Surrogate-model predictions

Calculations on Au(100) [Fm3̄m] with a TaSb₂(101̄) [C2/m] overlayer with estimated r²SCAN+rVV10 yield an interface separation energy of 1.53 J m⁻².
With estimated r²SCAN+rVV10, we obtain for CuInS₂(110) [I4̄2d] with a Pt₃Te₄(0001) [R3̄m] overlayer (remark: this method failed a lab check: work of separation) an interface separation energy of 0.39 J m⁻².